Neither calculated nor measured, every value below is a machine-learned model's estimate of what the named method would find. Some random noise has been added.

In surrogate HSE06, the cumulative binding energy associated with a dopant-vacancy complex of composition Ga4V in germanium (remark: all defects neutral) is 2.5 eV.
The surrogate HSE06 functional places the pairing energy (isolated neutral defects minus neutral pair, positive if bound) for a defect pair in SiGe, ordered as zinc blende (the real alloy is random) with the Cr_Si substitutional defect next to the V_Si defect at 0.71 eV.
If you need the association energy (energy released on pairing, with all species neutral) for an interstitial O atom and the Ni-on-Ge substitution in adjacent positions in the SiGe lattice, surrogate HSE06 gives 0.35 eV.
With the surrogate HSE06 functional, the pair dissociation energy (energy needed to split the neutral pair into isolated neutral defects) for interstitial Na and interstitial vanadium side by side in SiGe, ordered as zinc blende (the real alloy is random) works out to 1.1 eV.
For the 1NN complex of substitutional Mo on the Ge site with Pt at a site normally held by Ge in Ge (Fd-3m), the association energy (energy released on pairing, with all species neutral) at the surrogate HSE06 level of theory is 0.3 eV.
In the case of an interstitial vanadium atom attached to a vacant site bordered by two P in substitutional positions in Ge (Fd-3m), the interstitial trapping energy (energy before capture minus energy after, neutral charge states throughout) from surrogate HSE06 is 3.47 eV.
Entry for the Sc-on-Ge substitution in the first coordination shell of an extra Al atom between lattice sites in SiGe, ordered as zinc blende (the real alloy is random): surrogate HSE06 pair binding energy (neutral charge states, negative if unbound) = 3.9 eV.
For the neutral-pair binding energy for silicon containing Mo at an interstitial site and a single Na atom replacing Si as nearest neighbours, the surrogate HSE06 value is 2.76 eV.
The surrogate HSE06 number for the neutral complex binding energy of germanium containing one H atom in place of a host Ge atom and the Na_Ge substitutional defect as nearest neighbours is 2.1 eV.
In the surrogate HSE06 description of germanium containing the S_i defect attached to a vacancy decorated with three Al on adjacent substitutional sites (remark: all defects neutral), the interstitial-to-cluster binding energy is 5.28 eV.
Our surrogate HSE06 estimate of the defect-pair binding energy for the Pd-on-Ge substitution and Be on the Ge sublattice on neighbouring sites in SiGe, ordered as zinc blende (the real alloy is random) (remark: all defects neutral) is about 0.1 eV.
With the surrogate HSE06 functional, the pair binding energy (neutral charge states, negative if unbound) for germanium containing substitutional Sr on the Ge site and Ga substituting for Ge as nearest neighbours works out to 1.0 eV.
For a single Zr atom replacing Si next to interstitial Pd in SiGe, ordered as zinc blende (the real alloy is random), the surrogate HSE06 binding energy (separated minus paired, all defects neutral) is about 1.8 eV.
Evaluating the trap binding energy (last interstitial only, all species neutral, positive if trapped) for Na at an interstitial site attached to a cluster of four Se substituted next to a vacancy in germanium with surrogate HSE06 gives 2.0 eV.
